Learned estimates of DFT results for materials that may not exist (not simulated directly)

I4/mmm Ba2ZrS4(001) on R-3c TeO3(11-20) by ML-r²SCAN+rVV10 with HSE06 band edges => valence offset (film less substrate) 2.11 eV
ZnZrN2 (zinc zirconium nitride) in R-3m, rhombohedral by ML-HSE => electronic permittivity 7.76
Ni5Cu7 intermetallic in P-3m1, trigonal, copper–nickel anti-site defect pair, charge: 0 by ML-r²SCAN => energy to exchange two nearby atoms -0.18 eV
bilayer strontium ruthenate (Sr3Ru2O7) in I4/mmm, tetragonal, (001) surface by an ML model of the study of adsorption in HSE06 (starting from r²SCAN's structures) => adsorption energy of H by HSE06 -0.28 eV